Output of a DFT surrogate for materials that may not exist (not calculations):

Ca$_{4}$As$_{2}$O(001) covered by CaO$_{2}$(001)
functional: ML-r²SCAN+rVV10
shortest interfacial contact distance: 2.25 Å

BaSiF$_{6}$(10-10) covered by Mg(0001)
functional: ML-r²SCAN+rVV10
shortest interfacial contact distance: 2.26 Å

Pd$_{2}$Si(10-10) covered by Rh$_{2}$P(111)
functional: ML-r²SCAN+rVV10
shortest interfacial contact distance: 2.32 Å

CsICl$_{2}$(01-12) covered by cubic GaN(110)
functional: ML-r²SCAN+rVV10
shortest interfacial contact distance: 2.32 Å

Pm-3n Cr3Si(110) on P63/mmc Ti3Al(10-10)
functional: ML-r²SCAN+rVV10
shortest interfacial contact distance: 2.42 Å

As$_{2}$Te$_{3}$(001) covered by Nb$_{3}$Ge(111)
functional: ML-r²SCAN+rVV10
shortest interfacial contact distance: 2.56 Å

CuFeO$_{2}$(01-12) covered by Pd(100)
functional: ML-r²SCAN+rVV10
shortest interfacial contact distance: 2.14 Å

Ni$_{3}$Sn$_{4}$(001) covered by Bi$_{2}$O$_{2}$Te(112)
functional: ML-r²SCAN+rVV10
shortest interfacial contact distance: 1.94 Å

TbNiSb(110) covered by Mg$_{3}$P$_{2}$O$_{8}$(011)
functional: ML-r²SCAN+rVV10
shortest interfacial contact distance: 2.18 Å

NaErS$_{2}$(10-14) covered by cubic HfO$_{2}$(110)
functional: ML-r²SCAN+rVV10
shortest interfacial contact distance: 2.17 Å

SrSe(100) covered by Ru$_{4}$Si$_{3}$(001)
functional: ML-r²SCAN+rVV10
shortest interfacial contact distance: 2.53 Å

Ba$_{3}$SiO$_{5}$(112) covered by In(101)
functional: ML-r²SCAN+rVV10
shortest interfacial contact distance: 2.24 Å

Ni$_{2}$In$_{3}$(0001) covered by Al(100)
functional: ML-r²SCAN+rVV10
shortest interfacial contact distance: 2.51 Å

Mo(100) covered by YSb(100)
functional: ML-r²SCAN+rVV10
shortest interfacial contact distance: 2.74 Å

I4/mmm Mn3Ga(001) on Pm-3m LaPd3(100)
functional: ML-r²SCAN+rVV10
shortest interfacial contact distance: 2.49 Å

Nb$_{3}$Si(100) covered by TiAl(101)
functional: ML-r²SCAN+rVV10
shortest interfacial contact distance: 2.50 Å

CoSi$_{2}$(111) covered by HfRu(110)
functional: ML-r²SCAN+rVV10
shortest interfacial contact distance: 2.39 Å

FePt(101) covered by MgBr$_{2}$(0001)
functional: ML-r²SCAN+rVV10
shortest interfacial contact distance: 3.22 Å

MoP(0001) covered by NiGe(001), lattice match 3
functional: ML-r²SCAN+rVV10
shortest interfacial contact distance: 2.44 Å

BeSiN$_{2}$(010) covered by Ni$_{3}$Sn$_{4}$(001)
functional: ML-r²SCAN+rVV10
shortest interfacial contact distance: 1.98 Å

TaRuSb(110) covered by BaO$_{2}$(001)
functional: ML-r²SCAN+rVV10
shortest interfacial contact distance: 1.81 Å

HfGeO$_{4}$(001) covered by CaCd$_{2}$Sb$_{2}$(0001)
functional: ML-r²SCAN+rVV10
shortest interfacial contact distance: 2.50 Å

ScB$_{12}$(100) covered by Pd(100)
functional: ML-r²SCAN+rVV10
shortest interfacial contact distance: 2.07 Å

InS(100) covered by PdCoO$_{2}$(0001)
functional: ML-r²SCAN+rVV10
shortest interfacial contact distance: 2.24 Å

MgS(100) covered by Rb$_{3}$AuO(110)
functional: ML-r²SCAN+rVV10
shortest interfacial contact distance: 2.32 Å

Ge(100) covered by TiAlN$_{2}$(001) [rock salt (100)]
functional: ML-r²SCAN+rVV10
shortest interfacial contact distance: 2.61 Å

BaMg$_{2}$P$_{2}$(0001) covered by Nb(110)
functional: ML-r²SCAN+rVV10
shortest interfacial contact distance: 2.62 Å

BeO(0001)A covered by Pt$_{2}$Ge$_{3}$(100)
functional: ML-r²SCAN+rVV10
shortest interfacial contact distance: 2.05 Å

Cs$_{2}$HgO$_{2}$(001) covered by TiSb$_{2}$(101)
functional: ML-r²SCAN+rVV10
shortest interfacial contact distance: 2.49 Å

SiC(110) [F-43m] covered by YFeO$_{3}$(100)
functional: ML-r²SCAN+rVV10
shortest interfacial contact distance: 1.66 Å

SrTe(100) covered by LaMg$_{3}$(110)
functional: ML-r²SCAN+rVV10
shortest interfacial contact distance: 3.07 Å

P4mm BaTiO3(100) on P63/mmc Ru(0001)
functional: ML-r²SCAN+rVV10
shortest interfacial contact distance: 2.11 Å